ML estimates for known or invented materials (not calculations).

| Formula | Space group | System | Functional | Remark | Result |
|---|---|---|---|---|---|
| hexagonal BN(0001)/orthorhombic perovskite GdGaO<sub>3</sub>(100) interface | - | - | ML-r²SCAN+rVV10 with HSE06 band edges | 4f levels left out | conduction offset (film less substrate) 1.02 eV |
| CaTb2Ge3Ir2S7 | Cmcm | - | ML-r²SCAN | - | electron mass (along c) 0.58 m_e |
| AsIS | P2<sub>1</sub>/c | - | ML-r²SCAN+rVV10 | - | vibrational free energy (50 K) 27.3 meV/atom |
| CdGe<sub>2</sub>P<sub>4</sub>Zn | I-4 | carbon on the phosphorus site (C<sub>P</sub>), in the growth that favours it most | ML-r²SCAN with HSE06 band edges | further charges may be stable | formation energy with Fermi level at valence band top (charge -1) 2.99 eV |
| AgGaNi<sub>2</sub> | P4/mmm | - | ML-r²SCAN | - | colour CIELAB (L*) 80.1 |
| Ag<sub>2</sub>Bi<sub>3</sub>In<sub>2</sub>RhS<sub>12</sub> | Pna2<sub>1</sub> | - | ML-r²SCAN | - | elastic constant (C13) 31 GPa |
| LaPdSr<sub>2</sub> | R3m | - | ML-r²SCAN+rVV10 | - | reflectance (650 nm) 62.1 % |
| cubic Li<sub>2</sub>S(110)/cubic SrZrO<sub>3</sub>(100) interface, lattice match 3 | - | - | ML-r²SCAN+rVV10 with HSE06 band edges | - | conduction offset (film less substrate) 0.53 eV |
| Ge10H12CuN2O8S2 | P21/c | - | ML-r²SCAN+rVV10 | - | elastic constant (C66) 10.3 GPa |
| Be<sub>2</sub>P<sub>3</sub>SbSn<sub>2</sub> | C2 | beryllium vacancy (V<sub>Be</sub>), in the growth that favours it most | ML-r²SCAN with HSE06 band edges | further charges may be stable | formation energy with Fermi level at valence band top (charge +2) 1.92 eV |
| Sr6IrBi2 | P-62m | - | ML-r²SCAN+rVV10 | - | longitudinal sound speed 3.07 km/s |
| Sc2CuO4 | P21/c | - | ML-HSE06 | - | predicted least direct gap 3.73 eV |